Estimated by a model fitted to DFT

ML-predicted r2SCAN+rVV10 predicts that a TiAl3-type NbGa3(101)/rhombohedral RbIO3(11-20) junction (remark: this method failed a lab check: work of separation) has an interfacial work of separation of 1.55 J m⁻².

ML-predicted r2SCAN+rVV10 gives P63/mmc Os(0001) on P63/mmc Pm(0001) an interfacial work of separation of 3.91 J m⁻².

ML-predicted r2SCAN+rVV10 gives Pm-3m SrHg(111) on R-3 La4Ti3O12(01-12) (remark: this method failed a lab check: work of separation) an interfacial work of separation of 1.61 J m⁻².

ML-predicted r2SCAN+rVV10 predicts that Ce(111) bonded to Ta-terminated TaN(0001) (tungsten carbide type) (remark: this method has passed no lab check, and failed one on pairs that react) has an interfacial work of separation of 3.64 J m⁻².